Rough figures, taken from calculations and perturbed at random

* monoclinic HfO2, 1NN complex of a single Sn atom replacing Hf with Ti at a site normally held by Hf: approximate HSE06 pair binding energy (Sn_Hf(0) + Ti_Hf(-1) → Sn_Hf–Ti_Hf(-1)) -0.2 eV